Estimated by a model fitted to DFT

With estimated HSE06, we obtain for Zn occupying one Si site paired with one Be atom in place of a host Si atom at nearest-neighbour distance in 3C-SiC (remark: shallow levels aren't counted) a -2/-3 transition level relative to the CBM (downward) of 0.58 eV.

Calculations on the I_O-Mo_Hf pair in monoclinic HfO2 with estimated HSE06 (remark: shallow levels aren't counted) yield a thermodynamic +2/+1 level above the valence band of 2.8 eV.